compound	space group	system	functional	remark	result
rhombohedral AgSbSe2	R-3m, no. 166	Sb interstitial	ML-r2SCAN with HSE06 band edges	further charges may be stable	(+1/0) level relative to the valence band maximum 0.31 eV
trigonal Y10Mn3Al2Sn7	P-3m1, no. 164	-	ML-r²SCAN	-	unscreened plasma frequency 1.73 eV
film of cubic Nb3Pt(100) on wurtz-stannite Cu2CdSiSe4(010)	-	-	ML-r2SCAN+rVV10	this method failed a lab check	W_sep 2.27 J/m²
monoclinic Sr2MnCO6	C2/m, no. 12	-	ML-HSE06	-	estimated band gap 2.74 eV
SrO2	I4/mmm	-	ML-r2SCAN0	-	electronic contribution to the dielectric constant 2.79
In0.125Ga0.875As0.125Sb0.875/Al0.3125Ga0.6875As0.375Sb0.625 on GaSb(110)	-	-	ML-HSE06 + spin-orbit coupling	this method failed a lab check	conduction band offset of Al0.3125Ga0.6875As0.375Sb0.625 with respect to In0.125Ga0.875As0.125Sb0.875 0.00 eV
orthorhombic Al3HgO2	Immm, no. 71	-	ML-r²SCAN	-	resistivity ρ at 300 K 17.6 μΩ·cm
orthorhombic SrCo2Pd5	Immm, no. 71	-	ML-r²SCAN	-	incompressibility 116 GPa